Wherever a method is named below, the value is a machine-learned estimate of what it would give, not a calculation or measurement. Some random noise has been added.

Here the binding energy (positive if they attract) (between neutral defects) for Br on N's site next to interstitial S in wurtzite GaN (P63mc) is given by estimated DFT-HSE06 as 2.2 eV.
If you need the binding energy Eb for neutral pair from neutral constituents (energy cost of separating the pair) for the hafnium–zirconium complex (Hfᵢ–Zr_Ga) in beta-Ga₂O₃ (C2/m), estimated DFT-HSE06 gives -1.0 eV.
With exchange and correlation described by estimated DFT-HSE06, the pair binding energy for neutral defects (isolated defects minus complex) for C on Sb's site next to Cl on Sb's site in zinc-blende GaSb (F-43m) is 1.2 eV.
With exchange and correlation described by estimated DFT-HSE06, the binding energy (positive if they attract) (between neutral defects) for In on Al's site next to Sb on O's site in theta-Al2O3 (C2/m) is about -0.1 eV.
Note on one Mg atom in place of a host W atom and Ta occupying one W site on neighbouring sites in single-layer WS$_2$: pairing energy (isolated neutral defects minus neutral pair, positive if bound) with estimated DFT-HSE06 is 0.85 eV.
The estimated DFT-HSE06 data give the association energy for neutral pair from neutral constituents (isolated defects minus complex) for a vacancy of Ga next to interstitial Fe in CuAu-I ordered InGaAs2 (P-4m2, an ordered alloy) as 3.4 eV.
The estimated DFT-HSE06 data give the pair binding energy for neutral pair from neutral constituents (isolated defects minus complex) for the F<sub>As</sub>-Pt<sub>i</sub> complex in cubic BAs (F-43m) as about 4.18 eV.
Evaluating the pair binding energy (positive = bound) for neutral defects for a defect pair of a vanadium-on-Sn substitution and N in an interstitial position in tetragonal SnO with estimated DFT-HSE06 gives about 3.3 eV.
Checked the estimated DFT-HSE06 Eb (positive = bound) for neutral defects for Ba_Cu–P_O in cuprous oxide (Pn-3m) and got about 1.31 eV.
Next is a pair made of a Br-on-O substitution and a Mn interstitial defect in θ-Al2O3 (C2/m, no. 12), where estimated DFT-HSE06 puts the pairing energy (neutral pair from neutral constituents, positive if bound) at -0.6 eV.
The estimated DFT-HSE06 functional places the binding energy (positive if they attract) (between neutral defects) for C on O's site next to interstitial Zn in ceria (CeO2) (Fm-3m) at 2.2 eV.
According to estimated DFT-HSE06, the pair binding energy for neutral defects (positive if bound) for the Sn-Fe pair (Sn_Mg–Fe_Mg) in rock salt MgO equals 1.7 eV.
For a W–Br defect pair (W_i–Br_O) in hafnia (#29), the estimated DFT-HSE06 Eb (> 0 is attractive) for neutral pair from neutral constituents is -0.8 eV.
